Values estimated by a neural network for possibly hypothetical materials (not simulated directly).

non-crystalline Al₀.₄₆Si₀.₃₇La₀.₁₇O₁.₆₈₅ by an ML model of a learned potential -> volumetric mass density 3.3 g/cm3
CdSn₄S₅ (I4/m) by ML-r2SCAN+rVV10 -> K0 62 GPa
Zn₃Pd (P-3m1) by ML-DFT (r2SCAN) -> formation enthalpy -0.3 eV/atom
Co₂O₃ (dicobalt trioxide) (Pnma), (001)-oriented surface by ML-DFT (r2SCAN) -> ionisation energy 6.2 eV
LaCo₃B₂ (P2/c) by ML-DFT (r2SCAN) -> Drude plasma energy ħΩ_p 2.4 eV
Fe2Bi2Se3S3 (P63mc) by ML-r2SCAN and r2SCAN+rVV10 -> static dielectric constant κ 44
BaAg4In (Cmmm) by ML-DFT (r2SCAN) -> K0 59 GPa
Bi (0001) on Sn-ended SrSnO₃ (010) (orthorhombic perovskite structure) by ML-r2SCAN+rVV10 (remark: this method failed a lab check) -> W_sep 0.6 J/m2
Ba₃La₂Ge₂Se₄ (R3m) by ML-r2SCAN+rVV10 -> rigidity modulus 27 GPa
PdSe2 (C2/m), Se migration by the vacancy mechanism, path: the easiest by ML-r2SCAN+rVV10 on a learned potential's paths -> migration energy barrier 0.8 eV
CaGe₂ (calcium digermanide) (P-3m1) by ML-DFT (r2SCAN) -> rigidity modulus 37 GPa
SnN₂ (P6/mmm), migration of the N vacancy, path: the easiest by ML-r2SCAN on a learned potential's paths -> migration energy barrier 1.6 eV
Re (0001)/ML SnS contact by ML-r2SCAN+rVV10 with HSE06 band edges (remark: this method failed a lab check) -> Schottky barrier height for electrons 0.9 eV
Na12BiSb3O16 (R3m), (02-21) surface by ML-DFT (r2SCAN) -> E_surf 0.8 J/m2
K₃GdZnHfO₆ (C2) by ML-hybrid DFT (HSE06) -> predicted band gap Eg 4.9 eV
ordered GeTe₀.₈₇₅S₀.₁₂₅ (R3m), F dopant on a S site (F(S)), at the defect's most favorable μ limit by ML-r2SCAN+rVV10 with HSE06 band edges (remark: further charges may be stable) -> defect formation energy E^f for a mid-gap Fermi level 1.3 eV
GdLuGaBO₆ (P-1) by ML-hybrid DFT (HSE06) (remark: without LO-TO splitting) -> highest-frequency Γ mode without LO–TO splitting 1035 cm⁻¹
C₁₆H₁₆O₅ (P2₁), (100)-oriented surface by ML-r2SCAN+rVV10 -> ionisation energy 5.3 eV
Mg3MnO4 (I4/mmm) by ML-r2SCAN+U -> formation enthalpy -2.8 eV/atom
La₅ZrC₆ (C2/m), (10-1)-oriented surface by an ML model of the study of adsorption in HSE06 (starting from r2SCAN's structures) -> HSE06 ΔE_ads(H) -0.9 eV
Dy₆NiBi₂ (P-62m), (30-31)-oriented surface by ML-r2SCAN+rVV10 -> vacuum work function 3.3 eV
β-Al0.75In0.25GaO3/β-Al0.75Ga1.25O3 on β-Al0.25In0.5Ga1.25O3(010) by an ML model of a dielectric-dependent hybrid + SOC (remark: this method failed a lab check) -> ΔEv (β-Al₀.₇₅In₀.₂₅GaO₃ relative to β-Al₀.₇₅Ga₁.₂₅O₃) 0.0 eV
C₂₆H₂₈N₄O₁₀ (P-1) by ML-r2SCAN+rVV10 -> conduction-band effective mass 7 m0
Ca₄BiSbO (I4mm), (110)-oriented surface, from the bulk band edges by ML-hybrid DFT (HSE06) -> ionisation energy 2.7 eV
Hf10Ga3C6 (Pm) by ML-DFT (r2SCAN) -> rigidity modulus 119 GPa
Al₂O₃ with an IrPt overlayer by ML-DFT (r2SCAN) (remark: a learned potential made the glass) -> unrelaxed work of adhesion 1.2 J/m2
monolayer ZrNCl on CoSi2(110) by ML-r2SCAN+rVV10 with HSE06 band edges (remark: this method failed a lab check) -> Schottky barrier height for electrons 0.3 eV
C₁₃H₁₃BrO₄S (P-1) by ML-r2SCAN and r2SCAN+rVV10 -> ε_inf 2.9
ordered KNa₀.₅Li₀.₅Te (P3m1) by ML-hybrid DFT (HSE06) -> predicted band gap Eg 2.8 eV
U₃Te₂O₁₅ (R3c) by ML-r2SCAN+U+rVV10 -> formation enthalpy -2.3 eV/atom
Cd3PAt3 (Pm) by ML-DFT (r2SCAN) -> rigidity modulus 8 GPa
Ta₀.₆Y₀.₄O₂.₁/GaSb interface by ML-r2SCAN with hybrid band edges (remark: a learned potential made the glass; this method failed a lab check) -> ΔEc (Ta₀.₆Y₀.₄O₂.₁ relative to GaSb) 1.7 eV